Surrogate-model predictions for possibly hypothetical materials (not first-principles results):

Calculations on ML antimonene on a silver (110) electrode with ML-r2SCAN+rVV10 with HSE06 band edges (remark: this method failed a lab check) yield a Schottky barrier Φn of 0.60 eV.
With ML-r2SCAN+rVV10, we obtain for the cubic ZrRu (110)/cubic scandium fluoride (100) interface, fit 3 (remark: this method failed a lab check) an ideal work of separation of 1.10 J/m^2.
With ML-r2SCAN meta-GGA, we obtain for Mg3HfCu8H (No. 38) a shear modulus of 43.6 GPa.
Calculations on the (111) surface of Rh6CoNi (Pm-3) with ML-r2SCAN meta-GGA yield an E_surf of 2.24 J/m^2.
With ML-r2SCAN meta-GGA, we obtain for Os3La on alumina (remark: a learned potential made the glass) an unrelaxed work of adhesion of 2.03 J/m^2.
Calculations on the (211) face of Y2ScRhGa3Si2 (No. 38) with ML-r2SCAN meta-GGA yield an E_surf of 1.38 J/m^2.
Calculations on a-Al30.8Ti4.6Hf3.1O61.5 with ML-r2SCAN meta-GGA (remark: a learned potential made the glass) yield a static dielectric constant of 11.2.
With ML-r2SCAN+rVV10, we obtain for a-Sn18.4Al16.2Ba2.2O63.2 (remark: a learned potential made the glass) a ρ of 5.30 g cm⁻³.
Calculations on ML tin monosulfide on a vanadium disulfide electrode with ML-r2SCAN+rVV10 with HSE06 band edges (remark: this method failed a lab check) yield a Schottky barrier Φn of 1.83 eV.
With ML-r2SCAN+rVV10, we obtain for the orthorhombic indium oxyfluoride (101)/orthorhombic germanium selenide (100) interface, fit 2 (remark: this method failed a lab check) an ideal work of separation of 0.46 J/m^2.
With ML-r2SCAN meta-GGA, we obtain for Na2CdGe2O6 (No. 31) an electron effective mass m* of 0.40 m_0.
With ML-r2SCAN meta-GGA, we obtain for crystalline Zr3Nb on hafnium oxide, with 7 O/nm² at the interface (remark: a learned potential made the glass; this method failed a lab check) a Φm,eff of 3.55 eV.
Calculations on amorphous NiAlTi alloy (atomic ratio Ni:Al:Ti = 66:29:5) with ML-r2SCAN meta-GGA (remark: a learned potential made the glass) yield an E_form of -0.37 eV/atom.
Calculations on Ti6Be2AlNi2B12 (No. 63) with ML-r2SCAN meta-GGA yield an average linear thermal expansivity at T = 300 K of 6.6 ×10⁻⁶ K⁻¹.
With ML-DD-RSH-CAM, we obtain for a Co-for-Mo substitution in Cr7Mo7W2O48 (No. 146) (remark: further charges may be stable) a (+1/0) CTL above the VBM of 1.31 eV.
Calculations on a-GeAsSeS (atomic ratio Ge:As:Se:S = 8:45:35:12) with ML-r2SCAN+D3 (remark: a learned potential made the glass) yield an estimated energy gap excluding band tails of 1.66 eV.
With ML-HSE06 hybrid DFT, we obtain for Rh31CoO32Se16 (No. 99) an estimated band gap of 0.10 eV.
With ML-r2SCAN meta-GGA, we obtain for Ca3Pd2 (R-3) a shear modulus of 18.5 GPa.
With ML-r2SCAN+rVV10 with HSE06 band edges, we obtain for orthorhombic tin monosulfide (100)/orthorhombic ScAlN2 (010) [wurtzite (10-10)] an Ev(SnS) - Ev(ScAlN2) of 1.37 eV.
Calculations on amorphous Nb48Cu37Si15 oxide with ML-r2SCAN+rVV10 (remark: a learned potential made the glass) yield an E_form of -2.47 eV/atom.
Calculations on amorphous Zn77Sn15Hf8 oxide with ML-r2SCAN meta-GGA (remark: a learned potential made the glass) yield a static dielectric constant of 14.4.
Calculations on Ir vacancy in CaRhIrO6 (P-31c) (in the growth that favours it most) with ML-r2SCAN with HSE06 band edges (remark: further charges may be stable) yield a formation energy ΔEf with the Fermi level at the center of the bandgap of 3.70 eV.
Calculations on Pb(111) on CaZrO3(001) (orthorhombic perovskite structure) with ML-r2SCAN+rVV10 with HSE06 band edges yield a Schottky barrier Φn of 1.88 eV.
With ML-r2SCAN+U, we obtain for V3S2Cl5O5 (No. 19) (remark: without LO-TO splitting) a highest Γ-point phonon frequency of 1148 cm^-1.